Rough figures, taken from calculations and perturbed at random

We ran approximate HSE06 hybrid DFT on vanadium substituting for Si paired with P substituting for Si in 4H-silicon carbide (P6₃mc, no. 186) and found that its (+/0) thermodynamic transition level above the valence band edge is 1.14 eV. When the K interstitial carrying total charge +1 in monoclinic HfO2 is calculated with approximate HSE06, the migration energy (along [0 1 0]) is 2.05 eV. We ran approximate HSE06 on substitutional nitrogen on the oxygen sublattice paired with nitrogen replacing an oxygen atom in HfZrO4 (Pc) (an ordered alloy) (remark: N_O–N_O(+4) may not be converged; the host may rearrange around N_O(+7); N_O(+7) may not be converged) and found that its binding energy at E_F = the host's own trapped hole's level is -3.23 eV.